Machine-learning estimates, not calculations

* beta-Ga2O3 (C2/m), P on Ga's site next to interstitial Li: ML-HSE06 pair binding energy (neutral defects, positive if bound) 0.38 eV
* wurtzite GaN (P63mc), K on Ga's site next to interstitial F: estimated HSE06 pair binding energy (neutral defects, positive if bound) 1.7 eV
* Cu$_2$O (Pn$\bar{3}$m, no. 224), interstitial Ta (Ta$_{i}$) diffusion, cuprite, q=+4: ML-r2SCAN migration barrier 1.25 eV
* monoclinic HfO2 (P21/c), N on O's site next to interstitial K: ML-HSE06 (remark: shallow levels aren't counted) (5+/3+) charge transition level above the VBM 1.19 eV
* monoclinic ZrO$_2$ (P2$_1$/c, no. 14), Sr–Ni complex (Sr$_{Zr}$–Ni$_{i}$): ML-estimated HSE06 pair binding energy (Sr$_{Zr}^{0}$ + Ni$_{i}^{2+}$ ⇌ (Sr$_{Zr}$–Ni$_{i}$)$^{2+}$, positive if bound) 0.61 eV
* cubic ZnSe, Cd–H complex (Cd$_{Zn}$–H$_{i}$): ML-HSE06 pair binding energy (Cd$_{Zn}^{0}$ + H$_{i}^{+}$ ⇌ (Cd$_{Zn}$–H$_{i}$)$^{+}$, positive if bound) 0.23 eV
* CaF$_2$ (Fm$\bar{3}$m, no. 225), Ba–Si complex (Ba$_{Ca}$–Si$_{F}$): estimated HSE06 (remark: shallow levels aren't counted) (−/2−) charge transition level above the VBM 6.71 eV
* cubic diamond (C), Co–H complex (Co$_{i}$–H$_{i}$): estimated HSE06 pair binding energy (Co$_{i}^{+}$ + H$_{i}^{-}$ ⇌ (Co$_{i}$–H$_{i}$)$^{0}$, positive if bound) 2.73 eV